ML-r2SCAN + spin-orbit coupling gives HgO4W (C222_1) a conduction spin splitting of 1 meV.
ML-r2SCAN + spin-orbit coupling predicts that AlLiMg30O32 (P4/mmm) has a conduction spin splitting of 0 meV.
ML-r2SCAN + spin-orbit coupling predicts that Na2LuAcF8 (I-4m2) has a conduction spin splitting of 0 meV.
ML-r2SCAN + spin-orbit coupling gives Cs2SiSe3 (C2/m) a conduction spin splitting of 0 meV.
ML-r2SCAN + spin-orbit coupling predicts that NSTa (P2_1/c) has a conduction spin splitting of 0 meV.
ML-r2SCAN + spin-orbit coupling gives C7H10BaClN2O4 (P-1) a conduction spin splitting of 0 meV.
ML-r2SCAN + spin-orbit coupling gives Ba2InO6U (P-1) a conduction spin splitting of 0 meV.
ML-r2SCAN + spin-orbit coupling predicts that ClCsCu2H2 (Pm) has a conduction spin splitting of 0 meV.
ML-r2SCAN + spin-orbit coupling predicts that Cs5InTe3 (P1) has a conduction spin splitting of 4 meV.
ML-r2SCAN + spin-orbit coupling gives Cl5KLiY (P2_1/c) a conduction spin splitting of 0 meV.
ML-r2SCAN + spin-orbit coupling gives Bi2O9Si3 (P6_3/m) a conduction spin splitting of 0 meV.
ML-r2SCAN + spin-orbit coupling gives SiP3H10C14O3 (P3m1) a conduction spin splitting of 0 meV.
ML-r2SCAN + spin-orbit coupling gives ordered HgGe0.5Si0.5P2 (I-4) a conduction spin splitting of 0 meV.
ML-r2SCAN + spin-orbit coupling predicts that Be2Cd2Sr2Te11Zn5 (P2) has a conduction spin splitting of 0 meV.
ML-r2SCAN + spin-orbit coupling gives Ac3La3B4Rh2O18 (P2) a conduction spin splitting of 0 meV.
ML-r2SCAN + spin-orbit coupling gives Ca2ThH8 (Immm) a conduction spin splitting of 0 meV.
ML-r2SCAN + spin-orbit coupling predicts that BiCs2PtSe (Imm2) has a conduction spin splitting of 54 meV.
ML-r2SCAN + spin-orbit coupling gives AgCl6ScZn (P-31c) a conduction spin splitting of 0 meV.
ML-r2SCAN + spin-orbit coupling predicts that Na8O6Sn (R-3) has a conduction spin splitting of 0 meV.
ML-r2SCAN + spin-orbit coupling gives CsGeTe3 (Cc) a conduction spin splitting of 15 meV.
ML-r2SCAN + spin-orbit coupling predicts that Sr2CaTe3 (P-3m1) has a conduction spin splitting of 0 meV.
ML-r2SCAN + spin-orbit coupling predicts that Tl8TiMo6O24 (C2/m) has a conduction spin splitting of 0 meV.
ML-r2SCAN + spin-orbit coupling predicts that Au2Bi2CdCs2 (Ibam) has a conduction spin splitting of 0 meV.
ML-r2SCAN + spin-orbit coupling predicts that TlGe52Bi (R3m) has a conduction spin splitting of 0 meV.
ML-r2SCAN + spin-orbit coupling gives Sr2LaAlTe4 (P2/m) a conduction spin splitting of 0 meV.
ML-r2SCAN + spin-orbit coupling gives Rb2BeTiTe4 (Fddd) a conduction spin splitting of 0 meV.
ML-r2SCAN + spin-orbit coupling gives F17In2K4LiSc2 (Cmmm) a conduction spin splitting of 0 meV.
ML-r2SCAN + spin-orbit coupling predicts that AgAsSr (P6_3/mmc) has a conduction spin splitting of 0 meV.
ML-r2SCAN + spin-orbit coupling predicts that ZnAs2 (I4122) has a conduction spin splitting of 0 meV.
ML-r2SCAN + spin-orbit coupling predicts that NaBa3SiS3 (I-43m) has a conduction spin splitting of 0 meV.
ML-r2SCAN + spin-orbit coupling predicts that F4H20O2Si34 (P-1) has a conduction spin splitting of 0 meV.
ML-r2SCAN + spin-orbit coupling gives F3KTl2 (Immm) a conduction spin splitting of 0 meV.